ML estimates for materials that may not exist (not simulated directly).

formula & method & remark & formation energy relative to the pure elements [eV atom⁻¹] \\
\hline
amorphous Ta75Si25 oxide & ML-r2SCAN+rVV10 & a learned potential made the glass & -3.0 \\
amorphous Co52Ta33Hf15 & ML-r²SCAN & a learned potential made the glass & 0.0 \\
a-In$_{0.74}$Sn$_{0.18}$Ga$_{0.08}$O$_{x}$ & ML-r2SCAN+rVV10 & a learned potential made the glass & -1.8 \\
amorphous Ag24Te64S12 & ML-r2SCAN+rVV10 & a learned potential made the glass & 0.1 \\